# Output of a DFT surrogate for real and hypothetical materials

Within ML-r2SCAN with hybrid band edges, a-Al0.7Lu0.3O1.5 on 4H-SiC (remark: a learned potential made the glass; this method failed a lab check) is found to have an electron injection barrier of 0.81 eV.
a-Hf0.7Ta0.3O1.31N0.56 on InSb was studied in ML-r2SCAN with hybrid band edges (remark: a learned potential made the glass; this method failed a lab check), where its electron injection barrier equals 2.23 eV.
a-In0.8Al0.2O1.5 on ML WSe2 was studied in ML-r2SCAN with hybrid band edges (remark: a learned potential made the glass; this method failed a lab check), where its electron injection barrier equals -1.23 eV.
amorphous SiBeO3 on GaAs was studied in ML-r2SCAN with hybrid band edges (remark: a learned potential made the glass; this method failed a lab check), where its electron injection barrier equals 3.72 eV.
a-Ga0.9La0.1S1.09N0.27 on 4H-SiC was studied in ML-r2SCAN with hybrid band edges (remark: a learned potential made the glass; this method failed a lab check), where its electron injection barrier equals 0.22 eV.
a-Al0.8Si0.2O0.64N0.64 on 4H-SiC was studied in ML-r2SCAN with hybrid band edges (remark: a learned potential made the glass; this method failed a lab check), where its electron injection barrier equals 0.82 eV.
a-Ta0.7La0.3O2.2 on InGaAs2 was studied in ML-r2SCAN with hybrid band edges (remark: a learned potential made the glass; this method failed a lab check), where its electron injection barrier equals 2.41 eV.
Within ML-r2SCAN with hybrid band edges, a-Ti0.9Pr0.1O1.95 on GaN (remark: a learned potential made the glass; this method failed a lab check; 4f levels left out) is found to have an electron injection barrier of 0.69 eV.
amorphous La0.9Sr0.1O1.45 on 4H-SiC was studied in ML-r2SCAN with hybrid band edges (remark: a learned potential made the glass; this method failed a lab check), where its electron injection barrier equals -0.06 eV.
a-B0.7Nb0.3O1.8 on Ge was studied in ML-r2SCAN with hybrid band edges (remark: a learned potential made the glass; this method failed a lab check), where its electron injection barrier equals 1.87 eV.
Within ML-r2SCAN with hybrid band edges, a-AlTaO4 on ML MoS2 (remark: a learned potential made the glass; this method failed a lab check) is found to have an electron injection barrier of 1.60 eV.
a-Nb0.6Sc0.4O2.1 on InP was studied in ML-r2SCAN with hybrid band edges (remark: a learned potential made the glass; this method failed a lab check), where its electron injection barrier equals 1.62 eV.
Within ML-r2SCAN with hybrid band edges, amorphous Ta0.6Nd0.4O2.1 on GaN (remark: a learned potential made the glass; this method failed a lab check; 4f levels left out) is found to have an electron injection barrier of 1.64 eV.
Within ML-r2SCAN with hybrid band edges, a-Sn0.6Al0.4O1.2 on Si (remark: a learned potential made the glass; this method failed a lab check) is found to have an electron injection barrier of -0.25 eV.
a-Pr2O3 on 4H-SiC was studied in ML-r2SCAN with hybrid band edges (remark: a learned potential made the glass; this method failed a lab check; 4f levels left out), where its electron injection barrier equals -0.29 eV.
Within ML-r2SCAN with hybrid band edges, a-P0.7La0.3O2.2 on In2AsP (remark: a learned potential made the glass; this method failed a lab check) is found to have an electron injection barrier of 4.91 eV.